ML-DFT-r2SCAN gives Rb4TaVCu2Se8 (P1) a static ε_r of 8.